At the ML-r²SCAN level, Sm<sub>6</sub>Os<sub>5</sub>Be<sub>7</sub> (P6<sub>3</sub>/mcm, no. 193) shows an ω<sub>p</sub> of 2.28 eV. At the ML-r²SCAN level, Mn<sub>3</sub>Al<sub>10</sub>Co<sub>2</sub>Rh<sub>25</sub> (Fmmm, no. 69) shows an ω<sub>p</sub> of 2.91 eV. According to ML-r²SCAN, RuAu<sub>5</sub>Zn<sub>6</sub> (P2/m, no. 10) has an ω<sub>p</sub> of 5.34 eV. At the ML-r²SCAN level, Ba<sub>2</sub>SnZn (Amm2, no. 38) shows an ω<sub>p</sub> of 1.22 eV. At the ML-r²SCAN level, Zr<sub>4</sub>TiN<sub>2</sub>S (P-6m2, no. 187) shows an ω<sub>p</sub> of 2.85 eV. According to ML-r²SCAN, Zr<sub>3</sub>In<sub>8</sub>Ir (R3m, no. 160) has an ω<sub>p</sub> of 2.75 eV. At the ML-r²SCAN level, Ti4TaRh5 (P4/mmm) shows an ω<sub>p</sub> of 4.63 eV. According to ML-r2SCAN, from the Fermi surface, RhBe (Pm-3m, no. 221) has a ⟨ω<sub>p</sub>⟩ of 8.69 eV.